# Output of a DFT surrogate

Compound & Space group & System & Functional & Remark & Result \\
\hline
Nb2VMo3 & P4/mmm & (110) surface & ML-r2SCAN & - & workfunction 4.52 eV \\
Zr6FeAl2 in contact with β-Ga2O3 (100) & - & - & ML-r2SCAN with HSE06 band edges & this method failed a lab check & barrier height Φ_Bn 0.09 eV \\
monolayer WSSe (S side down) on HfTe2 & - & - & ML-r2SCAN+rVV10 with HSE06 band edges & this method failed a lab check & barrier height Φ_Bn 0.84 eV \\
Pt4SrSi & Cmmm, no. 65 & - & ML-r2SCAN & - & bulk modulus K 164 GPa \\